ML estimates for known or invented materials (not calculations):

We ran ML-r2SCAN+rVV10 with HSE06 band edges on a film of potassium(110) on zircon-type scandium phosphate (100) and found that its n-SBH is 0.99 eV.